BaLaNiS₃ (Cmcm, orthorhombic) / ML-r2SCAN+rVV10 / mean linear thermal expansion at 300 K: 13.9 ppm/K